Estimated by a model fitted to DFT

Q: What does ML-HSE06 hybrid DFT give for a B-for-Si substitution neighboring a N-for-Si substitution in 4H-SiC (P63mc) (remark: shallow levels aren't counted)?
A: The (-/0) level relative to the valence band maximum is 2.42 eV.

Q: What does ML-predicted HSE06 hybrid DFT give for an I-for-O substitution neighboring a Na-for-Al substitution in rhombohedral AlLaO3 (R-3c) (remark: shallow levels aren't counted)?
A: The (-/+) level relative to the valence band maximum is 1.3 eV.

Task: estimate the ML-HSE06 hybrid DFT result for a substitutional Hf dopant neighboring a substitutional S dopant in C (Fd-3m) (remark: shallow levels aren't counted).
Answer: (+/2+) level relative to the valence band maximum 2.4 eV

Task: estimate the surrogate HSE06 hybrid DFT result for Ta on W's site next to Ta on W's site in 2H-WSe2 (P63/mmc) (remark: shallow levels aren't counted).
Answer: (2-/-) level relative to the valence band maximum 0.4 eV

Task: estimate the ML-HSE06 hybrid DFT result for a Ga-for-Si substitution neighboring a Sn-for-Si substitution in alpha-quartz SiO2 (P3221) (remark: shallow levels aren't counted).
Answer: (2-/-) level relative to the valence band maximum 7.29 eV

Task: estimate the ML-HSE06 hybrid DFT result for a B-for-Ga substitution neighboring a Zr-for-Ga substitution in monoclinic Ga2O3 (remark: shallow levels aren't counted).
Answer: (+/2+) level relative to the valence band maximum 0.29 eV

Task: estimate the ML-HSE06 hybrid DFT result for an Al-for-Hf substitution neighboring an As-for-Hf substitution in HfO2 (Pca21) (remark: shallow levels aren't counted).
Answer: (2-/0) level relative to the valence band maximum 3.53 eV

Task: estimate the ML-predicted HSE06 hybrid DFT result for a C-for-O substitution neighboring an interstitial Na atom in cubic Y2O3 (Ia-3) (remark: shallow levels aren't counted).
Answer: (-/0) level relative to the valence band maximum 3.44 eV